Calculated results with some random noise added

compound; symmetry; system; functional; remark; result
wurtzite gallium mononitride; -; Fe-Ga pair (Fe_{Ga}–Ga_{i}); approximate DFT-HSE06; Fe_Ga–Ga_i(+2) has rearranged away from the named sites; complex binding energy (energy released on pairing) for EF = Ev + Eg/2 2.94 eV
diamond cubic Si; Fd-3m; Ge on Si's site next to Se on Si's site; approximate DFT-HSE06; -; complex binding energy (energy released on pairing) for Ge_{Si} (q = 0) + Se_{Si} (q = 0) -> (Ge_{Si}–Se_{Si}) (q = 0) -0.08 eV
indium gallium zinc oxide (InGaZnO4); P2/m, No. 10; gallium–oxygen divacancy (V_{Ga}–V_{O}), ordered arrangement of the alloy atoms; approximate DFT-HSE06; "the host may rearrange around v_Ga(0); v_Ga can rearrange into a lower defect"; complex binding energy (energy released on pairing) for neutral pair from neutral constituents 4.66 eV
baddeleyite (zirconium(IV) oxide); -; F-F pair (F_{O}–F_{i}); approximate DFT-HSE06; "F_O–F_i can rearrange into a lower defect; F_i can rearrange into a lower defect"; complex binding energy (energy released on pairing) for F_{O} (q = 0) + F_{i} (q = -1) -> (F_{O}–F_{i}) (q = -1) 0.45 eV